Properties predicted by machine learning for possibly hypothetical materials (not simulated directly):

Calculations on the (0001) surface of Ag3Au3Al [P63/m] with ML-RPBE yield an adsorption energy of CO by RPBE of -0.12 eV.

With an ML model of the study of adsorption in HSE06 (starting from r2SCAN's structures), we obtain for the (111) surface of AuGaAl [F-43m] an adsorption energy of H by HSE06 of -0.19 eV.

Calculations on C12Cr7Dy7FeMn(10-12) surface [P-31c] with an ML model of the study of adsorption in HSE06+D4 (starting from r2SCAN's structures) yield an adsorption energy of O by HSE06+D4 of -2.57 eV.

With ML-r2SCAN, we obtain for O8SbTlV2(010) surface [Pnma] an adsorption energy of F by r2SCAN of 1.41 eV.

Calculations on AlInIr2(111) surface [P4/mmm] with ML-RPBE yield an adsorption energy of C by RPBE of 2.26 eV.

With an ML model of the study of adsorption in HSE06 (starting from r2SCAN's structures), we obtain for N8Na2Ta5(001) surface [P2/m] an adsorption energy of O by HSE06 of -0.10 eV.

With an ML model of the study of adsorption in HSE06+D4 (starting from r2SCAN+rVV10's structures), we obtain for Ac2Ge3Mg3N6P2(100) surface [P-1] an adsorption energy of H2O by HSE06+D4 of -1.06 eV.

Calculations on Cr2O3Pt(001) surface [P4/mmm] with ML-RPBE yield an adsorption energy of N by RPBE of -0.05 eV.